Estimated by a model fitted to DFT

We ran ML-estimated HSE06 on the Hf-on-Ga substitution and an extra C atom between lattice sites side by side in monoclinic Ga2O3 and found that its binding energy of the pair in charge state +2 is -0.48 eV.